A fitted model's guesses:

formula & space group & system & theory & remark & result \\
\hline
NaAsS2 & R-3 & - & ML-r2SCAN & - & electron effective mass m* 1.08 m_e \\
amorphous Hf51Sr39Y10 oxide & - & - & ML-r2SCAN+rVV10 & a learned potential made the glass & modulus of elasticity in tension 93 GPa \\
RbBi(PO4)(OH) & P43212 & - & ML-r2SCAN & - & hole effective mass m_p* 2.60 m_e \\
AuAl2(111) contact to ML TiS3 & - & - & ML-r2SCAN+rVV10 & - & ideal work of separation (unrelaxed) 1.66 J/m^2 \\
amorphous Si0.56Na0.33Zr0.11O1.5 & - & - & ML-r2SCAN with HSE06's shift & a learned potential made the glass; this method failed a lab check & predicted E_Tauc 5.85 eV \\
SrCaTe2(01-12) slab & R-3m & - & ML-r2SCAN+rVV10 & - & IP 4.82 eV \\
CoPt3Al5 & Cmcm & - & ML-r2SCAN & - & bulk modulus B_0 169 GPa \\
NbRuSe4 in bilayer form & - & - & ML-r2SCAN+rVV10 & this method failed a lab check & energy per unit area required to separate the layers 0.371 J/m^2 \\
a-Mg0.8Si0.2O1.2/4H-SiC & - & - & ML-r2SCAN with hybrid band edges & a learned potential made the glass; this method failed a lab check & electron injection barrier 0.67 eV \\
LaGdO3 & R-3c & v_O, growth conditions most conducive to defect formation & ML-r2SCAN with HSE06 band edges & further charges may be stable & E_form (E_F at midgap) -0.72 eV \\
Hf(0001) contact to ML ZrS3 & - & - & ML-r2SCAN+rVV10 with HSE06 band edges & this method failed a lab check & electron Schottky barrier -0.02 eV \\
Na3La2InSe6 & I4122 & Zr on La's site, in the growth that favours it most & ML-r2SCAN+rVV10 with HSE06 band edges & further charges may be stable & E_form (E_F at midgap) 0.29 eV \\